compound, space group, system, functional, remark, result
Rh5Pd3Sn2(0001), #166, -, ML-r2SCAN, -, work function φ 4.76 eV
Fe(110) on CoSi2(110) (fluorite structure), -, -, ML-r²SCAN+rVV10, this method failed a lab check, interface separation energy 4.42 J/m^2
Pb3Cr on amorphous SiO2, -, -, ML-r2SCAN, a learned potential made the glass, unrelaxed work of adhesion 0.05 J/m^2
YInW3Se4S, #2, "neutral selenium-site vacancy, Se-rich", ML-r2SCAN, -, energy of formation 3.43 eV
Ra2CaWO6, #12, -, ML-r2SCAN, -, formation energy per atom -3.03 eV/atom
I4/mmm Ba2PbO4(110) on Pmc21 AlInN2(010) [wurtzite (10-10)], -, -, ML-r²SCAN+rVV10 with HSE06 band edges, -, valence band step from AlInN2 to Ba2PbO4 -0.89 eV
cubic beryllium sulfide (110)/cubic calcium pyrotantalate (110), -, -, ML-r²SCAN+rVV10 with HSE06 band edges, -, valence band step from Ca2Ta2O7 to BeS 0.11 eV
rhombohedral strontium nitride iodide (10-14)/cubic indium antimonide (110), -, -, ML-r²SCAN+rVV10 with HSE06 band edges, -, valence band step from InSb to Sr2NI -0.96 eV
Ca2LiCl5(001), #12, -, ML-r2SCAN, -, valence band maximum below the vacuum level 8.20 eV
CaCu9Cd4, #140, -, ML-r2SCAN, -, bulk resistivity at room temperature 10.0 μΩ-cm
tetragonal pentamolybdenum trisilicide (101) on top of tetragonal tungsten disilicide (110), -, -, ML-r²SCAN+rVV10, this method failed a lab check, work of separation per unit area 4.48 J/m^2
HfIrGa(11-20), #189, -, ML-r2SCAN, -, work function φ 4.11 eV